Q: What does ML-HSE06 with spin–orbit coupling give for the MgSe0.1875Te0.8125/Hg0.5625Zn0.4375Te heterojunction grown on MgTe(001) (remark: this method failed a lab check)?
A: The valence band discontinuity ΔEv (positive if higher in MgSe0.1875Te0.8125) is -1.0 eV.

Q: What does ML-HSE06 with spin–orbit coupling give for the MgS0.8125Se0.1875/In0.25Al0.125Ga0.625As0.875P0.125 heterojunction grown on InP(001) (remark: this method failed a lab check)?
A: The valence band discontinuity ΔEv (positive if higher in MgS0.8125Se0.1875) is -2.1 eV.

Task: estimate the ML-HSE06 with spin–orbit coupling result for In0.75Ga0.25As/GaSb on In0.482Al0.518As(110) (remark: this method failed a lab check).
Answer: valence band discontinuity ΔEv (positive if higher in In0.75Ga0.25As) -0.8 eV

Q: What does ML-HSE06 with spin–orbit coupling give for the Ge/In0.125Ga0.875As0.75P0.25 heterojunction grown on Al0.9375Ga0.0625As(001) (remark: this method failed a lab check)?
A: The valence band discontinuity ΔEv (positive if higher in Ge) is 0.6 eV.

Q: What does ML-HSE06 with spin–orbit coupling give for the CdS/MgTe heterojunction grown on InSb(110) (remark: this method failed a lab check)?
A: The valence band discontinuity ΔEv (positive if higher in CdS) is -0.2 eV.

Task: estimate the ML-HSE06 with spin–orbit coupling result for the In0.9375Al0.0625As/In0.0625Ga0.9375Sb heterojunction grown on GaSb(001) (remark: this method failed a lab check).
Answer: valence band discontinuity ΔEv (positive if higher in In0.9375Al0.0625As) -0.6 eV

Q: What does ML-HSE06 with spin–orbit coupling give for the AlSb/In0.25Ga0.75As0.0625Sb0.9375 heterojunction grown on GaSb(001) (remark: this method failed a lab check)?
A: The valence band discontinuity ΔEv (positive if higher in AlSb) is -0.5 eV.

Task: estimate the ML-HSE06 with spin–orbit coupling result for the GaSb/In0.25Al0.5625Ga0.1875As heterojunction grown on InP(001) (remark: this method failed a lab check).
Answer: valence band discontinuity ΔEv (positive if higher in GaSb) 1.1 eV

Task: estimate the ML-HSE06 with spin–orbit coupling result for the In0.1875Al0.625Ga0.1875As0.5P0.5/In0.5Al0.5P heterojunction grown on Si0.25Ge0.75(001) (remark: this method failed a lab check).
Answer: valence band discontinuity ΔEv (positive if higher in In0.1875Al0.625Ga0.1875As0.5P0.5) 0.2 eV

Task: estimate the ML-HSE06 with spin–orbit coupling result for the Si0.625Ge0.375/Ge0.96875Sn0.03125 heterojunction grown on Ge(110) (remark: this method failed a lab check).
Answer: valence band discontinuity ΔEv (positive if higher in Si0.625Ge0.375) -0.4 eV

Task: estimate the ML-HSE06 with spin–orbit coupling result for the InAs/In0.3125Al0.6875As heterojunction grown on Al0.8125Ga0.1875Sb(001) (remark: this method failed a lab check).
Answer: valence band discontinuity ΔEv (positive if higher in InAs) 0.1 eV

Q: What does ML-HSE06 with spin–orbit coupling give for the GaP0.3125Sb0.6875/Si0.5Ge0.5 heterojunction grown on Ge(001) (remark: this method failed a lab check)?
A: The valence band discontinuity ΔEv (positive if higher in GaP0.3125Sb0.6875) is 0.5 eV.

Task: estimate the ML-HSE06 with spin–orbit coupling result for the GaAs0.5Sb0.5/InAs0.125P0.875 heterojunction grown on GaAs(001) (remark: this method failed a lab check).
Answer: valence band discontinuity ΔEv (positive if higher in GaAs0.5Sb0.5) 0.8 eV

Q: What does ML-HSE06 with spin–orbit coupling give for the In0.4375Ga0.5625As0.1875P0.8125/ZnSe0.9375Te0.0625 heterojunction grown on GaAs(110) (remark: this method failed a lab check)?
A: The valence band discontinuity ΔEv (positive if higher in In0.4375Ga0.5625As0.1875P0.8125) is 0.4 eV.

Q: What does ML-HSE06 with spin–orbit coupling give for the In0.9375Al0.0625As0.875Sb0.125/AlAs0.875Sb0.125 heterojunction grown on In0.555Ga0.445As(001) (remark: this method failed a lab check)?
A: The valence band discontinuity ΔEv (positive if higher in In0.9375Al0.0625As0.875Sb0.125) is 0.5 eV.

Task: estimate the ML-HSE06 with spin–orbit coupling result for the AlP/AlAs0.1875Sb0.8125 heterojunction grown on GaAs(001) (remark: this method failed a lab check).
Answer: valence band discontinuity ΔEv (positive if higher in AlP) -1.5 eV

Task: estimate the ML-HSE06 with spin–orbit coupling result for the In0.125Ga0.875As0.4375P0.5625/In0.25Ga0.75P heterojunction grown on ZnSe(001) (remark: this method failed a lab check).
Answer: valence band discontinuity ΔEv (positive if higher in In0.125Ga0.875As0.4375P0.5625) 0.2 eV

Q: What does ML-HSE06 with spin–orbit coupling give for the CdS0.4375Se0.3125Te0.25/AlAs0.3125Sb0.6875 heterojunction grown on ZnTe(001) (remark: this method failed a lab check)?
A: The valence band discontinuity ΔEv (positive if higher in CdS0.4375Se0.3125Te0.25) is -0.9 eV.

Q: What does ML-HSE06 with spin–orbit coupling give for the In0.25Ga0.75As0.1875Sb0.8125/InAs0.9375Sb0.0625 heterojunction grown on AlSb(001) (remark: this method failed a lab check)?
A: The valence band discontinuity ΔEv (positive if higher in In0.25Ga0.75As0.1875Sb0.8125) is 0.4 eV.

Task: estimate the ML-HSE06 with spin–orbit coupling result for Cd0.5Mg0.5S0.5Se0.5/Cd0.375Mg0.625S0.125Se0.875 on AlAs(110) (remark: this method failed a lab check).
Answer: valence band discontinuity ΔEv (positive if higher in Cd0.5Mg0.5S0.5Se0.5) -0.2 eV

Task: estimate the ML-HSE06 with spin–orbit coupling result for the In0.9375Ga0.0625As/Al0.25Ga0.75As0.0625Sb0.9375 heterojunction grown on In0.3125Al0.6875As0.875P0.125(001) (remark: this method failed a lab check).
Answer: valence band discontinuity ΔEv (positive if higher in In0.9375Ga0.0625As) -0.6 eV

Task: estimate the ML-HSE06 with spin–orbit coupling result for the Ge/Al0.125Ga0.875As heterojunction grown on Ge(110) (remark: this method failed a lab check).
Answer: valence band discontinuity ΔEv (positive if higher in Ge) 0.7 eV

Task: estimate the ML-HSE06 with spin–orbit coupling result for the In0.125Al0.75Ga0.125N/Al0.8125Ga0.1875N heterojunction grown on GaN(10−10) (remark: this method failed a lab check).
Answer: valence band discontinuity ΔEv (positive if higher in In0.125Al0.75Ga0.125N) 0.1 eV

Task: estimate the ML-HSE06 with spin–orbit coupling result for In0.8125Ga0.1875As/Al0.375Ga0.625As0.75Sb0.25 on GaAs(001) (remark: this method failed a lab check).
Answer: valence band discontinuity ΔEv (positive if higher in In0.8125Ga0.1875As) 0.1 eV